# Values estimated by a neural network for materials that may not exist

When Br4LiRb3 (Pmmn, orthorhombic) is calculated with ML-r2SCAN+rVV10 shifted to the HSE06 gap, the estimated absorption onset relative to the band gap is 0.08 eV.
When KS6V3 (P-62m, hexagonal) is calculated with ML-r2SCAN shifted to the HSE06 gap, the estimated absorption onset relative to the band gap is 0.08 eV.
When Fe2Li3Mn2O8 (P21, monoclinic) is calculated with ML-r2SCAN+U shifted to the HSE06 gap, the estimated absorption onset relative to the band gap is 0.19 eV.
When InNbO6Pb2 (C2/m, monoclinic) is calculated with ML-r2SCAN shifted to the HSE06 gap with spin–orbit coupling, the estimated absorption onset relative to the band gap is 0.27 eV.
We ran ML-r2SCAN shifted to the HSE06 gap on In5KS8 (C2/m, monoclinic) and found that its estimated absorption onset relative to the band gap is 0.36 eV.
We ran ML-r2SCAN+rVV10 shifted to the HSE06 gap on As2FeH11O3Se9 (P-1, triclinic) and found that its estimated absorption onset relative to the band gap is 0.11 eV.
We ran ML-r2SCAN shifted to the HSE06 gap on AgAlSnS4 (I-4) and found that its estimated absorption onset relative to the band gap is 0.10 eV.
We ran ML-r2SCAN shifted to the HSE06 gap on Na2Sc2SnS6 (C2/m) and found that its estimated absorption onset relative to the band gap is 0.50 eV.
We ran ML-r2SCAN shifted to the HSE06 gap on Ac3CoNaNb2O11 (P-1, triclinic) and found that its estimated absorption onset relative to the band gap is 0.30 eV.
When I5PbTe2TlU (P-1, triclinic) is calculated with ML-r2SCAN+rVV10 shifted to the HSE06 gap, the estimated absorption onset relative to the band gap is 0.24 eV.
We ran ML-r2SCAN shifted to the HSE06 gap on Rb4NpF10 (C2/m) and found that its estimated absorption onset relative to the band gap is 1.51 eV.
When Zr2TiO6 (Pbcn) is calculated with ML-r2SCAN+rVV10 shifted to the HSE06 gap, the estimated absorption onset relative to the band gap is 0.12 eV.